Note: every value here is a machine-learned estimate of the named method's result; none was calculated or measured. Some random noise has been added.

Modelling a film of molybdenum(110) on scandium oxide (110) with fluorine at a coverage of 1/4 ML at the interface (remark: not checked against measurements) with ML-estimated r²SCAN, one finds that the interfacial work of separation (both surfaces relaxed, impurity retained by the one that binds it more strongly) is about 1.3 J m⁻².
The pairing energy (energy released on pairing) for neutral pair from neutral constituents for the Si_Mo–Ca_Mo complex in 2H-MoS2 (P63/mmc), according to ML-estimated HSE, is 0.7 eV.
We consider a film of calcium(111) on titanium nitride (110) with 1.3e15 atoms/cm² of carbon at the interface (remark: this method has passed no lab check, and failed one on pairs that react), for which the ML-estimated r2SCAN+rVV10 work of separation after relaxation is 1.73 J m⁻².
Entry for an interface holding carbon at an areal density of 6.6 nm^-2 between tin(100) and vanadium nitride (001) (remark: this method has passed no lab check, and failed one on pairs that react): ML-estimated r2SCAN+rVV10 relaxed work of separation (cost per unit area of detaching the film, with the impurity on the more favourable face) = about 1.2 J m⁻².
Our ML-estimated r²SCAN estimate of the work of separation after relaxation for gold(001) in contact with baddeleyite-type hafnium oxide (1̄11) across an interface containing sulfur at an areal density of 10.3 nm^-2 (remark: not checked against measurements) is 0.4 J m⁻².
Our ML-estimated r2SCAN+rVV10 estimate of the work of separation for palladium(001) on Pd-ended PdCoO₂(0001) with chlorine at 0.36 monolayer coverage trapped beneath the film (remark: this method has passed no lab check, and failed one on pairs that react) is 1.06 J m⁻².
For reference, the ML-estimated HSE interstitial trapping energy for the complex formed when a single molybdenum interstitial joins a monovacancy with one C substituted in its first shell in α-Ge (remark: all defects neutral) is 4.62 eV.
For the segregation energy (energy change on moving the dopant from inside the semiconductor to its most stable interface site) for interstitial titanium at the boundary between SiGe(001) and a film of indium (remark: an idealized interface), the ML-estimated r²SCAN value is -1.3 eV.
If ML-estimated HSE is used for diamond-cubic Ge containing one molybdenum atom in an interstitial position attached to the vacancy-centred Al3V cluster (remark: all defects neutral), the resulting binding energy of the added interstitial is 2.3 eV.
The predicted association energy for neutral defects (energy cost of separating the pair) for chromium substituting for germanium adjacent to tin substituting for germanium in zinc-blende SiGe (modeled as an ordered alloy), using ML-estimated HSE, is about 0.1 eV.
Result for an interface holding hydrogen at a coverage of 0.44 ML between aluminum(111) and hafnium disilicide (111) (remark: this method has passed no lab check, and failed one on pairs that react), ML-estimated r2SCAN+rVV10 level, relaxed work of separation: about 1.3 J m⁻².
With the ML-estimated r²SCAN functional, the segregation energy (minimum dopant energy over interface sites minus its energy within the semiconductor) for the iron interstitial sitting between the zirconium dodecaboride (relaxed from COD 8100741) film and the silicon(110) surface (remark: an idealized interface) works out to about -2.0 eV.
For reference, the ML-estimated HSE binding energy (positive if they attract) (between neutral defects) for S on N's site next to Y on B's site in h-BN (P63/mmc) is 2.1 eV.
The ML-estimated HSE functional places the binding energy Eb (isolated defects minus complex) for neutral pair from neutral constituents for Na on the Ge site neighboring Sr on the Ge site in zinc-blende Si₀.₅Ge₀.₅ (atomically ordered alloy) at 3.2 eV.
Evaluating the binding energy of the complex (neutral pair from neutral constituents, energy cost of separating the pair) for Na on In's site next to interstitial Mo in zinc-blende InP (F-43m) with ML-estimated HSE gives 2.29 eV.
For reference, the ML-estimated r²SCAN relaxed work of separation (cost per unit area of detaching the film, with the impurity on the more favourable face) for the interface between nickel(111) and N-ended ditantalum nitride (112̄1) containing an amount of nitrogen equivalent to 0.16 ML (remark: not checked against measurements) is about 2.59 J m⁻².
ML-estimated HSE trapping energy (energy released when the neutral cluster binds one more neutral interstitial) for the dopant-decorated vacancy Te4V in diamond-cubic germanium with interstitial oxygen attached: 0.3 eV.
